Surrogate-model predictions (not simulated directly)

Compound, Symmetry, Case, Functional, Formation energy [eV]
CrInTe2, R-3m, "neutral indium-site vacancy (VIn), at the In-rich extreme", ML-r2SCAN+rVV10, 0.07